Calculated results with some random noise added

rhombohedral YOF, vacancy-assisted diffusion of substitutional indium on yttrium sites, q=-3; approximate r2SCAN; migration energy barrier Em parallel to the (0 0 1) plane 2.82 eV
WS2 in P63/mmc, Sb migration by the interstitial mechanism, bulk 2H, charge 0, unpaired electrons: 1; approximate r2SCAN (remark: r2SCAN's barrier changed by -0.34 eV from the smaller supercell to the larger, so it may not be converged in the cell's size); migration energy barrier Em parallel to the (0 0 1) plane 0.4 eV
garnet Al5Y3O12, Ta_i diffusion, q=+5; approximate r2SCAN (remark: In r2SCAN a form with the displaced host atom further from the guest, or the host further rearranged, lies up to 0.5 eV below the lowest compact form); Em (3D) 2.32 eV